{"formula": "HfZrO₄ (001) [P-1] [baddeleyite (001)] on a BaCu₂O₂ (001) [I4₁/amd] substrate", "xc": "ML-r2SCAN+rVV10", "remark": "this method failed a lab check", "work of separation [J/m²]": 1.61}
{"formula": "trigonal Ba₃Mg₂₅In₂Pd₁₀", "sg": "P31m, trigonal", "case": "(21-30) surface", "xc": "ML-r²SCAN", "work function [eV]": 3.29}